Estimates for ideal, clean interfaces

Ca (111) [Fm-3m] deposited on Cs (110) [Im-3m] | ML-r2SCAN+rVV10 | interface separation energy 0.4 J/m²
HoRh (110) [Pm-3m] deposited on TaO2 (100) [P4_2/mnm] | ML-r2SCAN+rVV10 | interface separation energy 2 J/m²